Rough figures, taken from calculations and perturbed at random.

According to approximate HSE06 + spin-orbit coupling, the conduction band offset ΔE_c (positive if lower in the first layer) for the Ge/ZnTe₀.₃₁₂₅Se₀.₆₈₇₅ interface grown on Ge(110) (remark: this method failed a lab check: barrier for electrons) equals about 0.10 eV.
Based on approximate dielectric-dependent hybrid + spin-orbit coupling, the conduction band offset ΔE_c (positive if lower in the first layer) for the YScO₃/Ba₀.₅Sr₀.₅Sn₀.₂₅Ti₀.₇₅O₃ interface grown on Ba₀.₅Sr₀.₅Sn₀.₂₅Ti₀.₇₅O₃(001) (remark: this method failed a lab check: barrier for electrons) is estimated at about -2.9 eV.
Based on approximate HSE06 + spin-orbit coupling, the conduction band offset ΔE_c (positive if lower in the first layer) for the AlP₀.₅As₀.₅/Ga₀.₀₆₂₅Al₀.₉₃₇₅As interface grown on Al₀.₉₃₇₅Ga₀.₀₆₂₅As(001) is estimated at 0.01 eV.
Property: conduction band offset ΔE_c (positive if lower in the first layer); system: the Ga₀.₅In₀.₅P/GaAs interface grown on GaAs(110); approximate HSE06 + spin-orbit coupling value: about 0.06 eV.
The approximate HSE06 + spin-orbit coupling result for the conduction band offset ΔE_c (positive if lower in the first layer) of the Ga₀.₈₁₂₅Al₀.₁₈₇₅P/Ga₀.₅₆₂₅Al₀.₄₃₇₅P interface grown on GaAs₀.₁₈₇₅P₀.₈₁₂₅(001) is about -0.24 eV.
In this work, the conduction band offset ΔE_c (positive if lower in the first layer) for the GaAs/In₀.₂₅Al₀.₁₂₅Ga₀.₆₂₅As₀.₅P₀.₅ interface grown on GaAs(001) at the approximate HSE06 + spin-orbit coupling level is -0.1 eV.
The conduction band offset ΔE_c (positive if lower in the first layer) obtained with approximate HSE06 + spin-orbit coupling for the MgSe₀.₅S₀.₅/Mg₀.₀₆₂₅Zn₀.₉₃₇₅Se interface grown on Zn₀.₈₁₂₅Cd₀.₁₈₇₅Se(001) is about -0.2 eV.
Approximate HSE06 + spin-orbit coupling | the In₀.₂₅Al₀.₇₅As₀.₁₈₇₅P₀.₈₁₂₅/Al₀.₈₁₂₅Ga₀.₁₈₇₅As₀.₉₃₇₅P₀.₀₆₂₅ interface grown on GaAs(110) | conduction band offset ΔE_c (positive if lower in the first layer) | about -0.01 eV
We consider the Ge₀.₃₇₅Si₀.₆₂₅/Ge interface grown on Si(001), for which the approximate HSE06 + spin-orbit coupling conduction band offset ΔE_c (positive if lower in the first layer) is about 0.3 eV.
In this work, the conduction band offset ΔE_c (positive if lower in the first layer) for GaAs/MgS0.875Se0.0625Te0.0625 on Ge(110) (remark: this method failed a lab check: barrier for electrons) at the approximate HSE06 + spin-orbit coupling level is about 0.54 eV.
